titanite-type CaAlTaO5, W_Ta by ML-hybrid DFT (HSE06) (remark: further charges may be stable) => acceptor ionization energy (0/-) 4.5 eV
Na3LiTi2O6 [C2/m, No. 12], (010)-oriented surface by ML-DFT (r2SCAN) => VBM depth below vacuum 5.0 eV
orthorhombic ScAlN2 (010) [wurtzite (10-10)] deposited on rhombohedral Sb2Te3 (0001) by ML-r2SCAN+rVV10 (remark: this method failed a lab check) => interfacial work of separation 0.7 J/m²
Cs2GeSe4 [C2/m] by ML-r2SCAN and r2SCAN+rVV10 => static dielectric constant κ 7